# Surrogate-model predictions for real and hypothetical materials (not simulated directly)

With ML-DFT (r2SCAN), we obtain for orthorhombic BRuTi in Pbam, no. 55 an interband contribution to ε2 at 5 eV of 12.
With ML-r2SCAN+rVV10, we obtain for tetragonal AlTeY2 in P4/mmm, no. 123 an interband contribution to ε2 at 5 eV of 7.4.